Calculated results with some random noise added

## ferroelectric orthorhombic HfO2, nearest-neighbor pair of substitutional Sr on the Hf sublattice and a Sc atom occupying a Hf site
approximate HSE06 results
binding energy (positive if they attract) (Sc_Hf(-1) + Sr_Hf(0) → Sc_Hf–Sr_Hf(-1)): 0.29 eV

## diamond cubic Si [Fd-3m], In-on-Si substitution adjacent to Bi substituting for Si
approximate HSE06 results
binding energy of the 0 complex: 0.54 eV

## 4H-SiC, single N atom replacing C next to a vacancy left by a missing C atom
approximate HSE06 results
complex binding energy, N_C(+1) + v_C(+2) → N_C–v_C(+3): -0.52 eV

## wurtzite GaN [P63mc], single Al atom replacing Ga paired with the C_Ga substitutional defect at nearest-neighbour distance
approximate HSE06 results
binding energy at E_F = mid-gap: -0.12 eV

## theta-Al2O3 [C2/m], Ga in place of one Al atom paired with substitutional Ga on the Al sublattice
approximate HSE06 results
charge-neutral pair binding energy: 0.11 eV

## Hf0.5Zr0.5O2 in hafnia's polar orthorhombic form, with Hf and Zr in alternate (001) planes, Ga at a site normally held by Hf in the first coordination shell of one W atom in place of a host Hf atom
approximate HSE06 results
remark: a level of Ga_Hf–W_Hf may be missing
binding energy (attraction positive) for Ga_Hf(-1) + W_Hf(-1) → Ga_Hf–W_Hf(-2): -0.43 eV